Neural-network predictions for real and hypothetical materials (not first-principles results)

| formula | symmetry | system | method | remark | result |
|---|---|---|---|---|---|
| orthorhombic Sr3GeO(100) on top of hexagonal LaGa2(10-11) | - | - | ML-r2SCAN+rVV10 | this method failed a lab check | work of separation 1.17 J/m² |
| S10H8LaCl3N2 | P-1 | - | ML-r2SCAN+rVV10 | - | electron effective mass 6.8 electron masses |
| Ba2VN3 | Cmce | - | ML-DFT (r2SCAN) | - | electron effective mass 0.80 electron masses |
| interface between amorphous SixTi1−xO2 (x = 0.6) and WS2 monolayer | - | - | ML-r2SCAN with hybrid band edges | a learned potential made the glass; this method failed a lab check | electron barrier 0.93 eV |
| NiAl(110) on NaF(001) (rock salt structure) | - | - | ML-r2SCAN+rVV10 with HSE06 band edges | - | electron barrier 3.32 eV |
| Fd-3m LaMg2(100) on P-3m1 Hf2N2S(0001) | - | - | ML-r2SCAN+rVV10 | this method failed a lab check | work of separation 1.79 J/m² |
| Ta4WC4(121) slab | Pnma | - | an ML model of the study of adsorption in HSE06 (starting from r2SCAN's structures) | - | adsorption energy of CH3 by HSE06 -0.10 eV |
| RbLaZn4As4 | P63/mmc | (11-24) surface | ML-DFT (r2SCAN) | - | ionization energy 3.85 eV |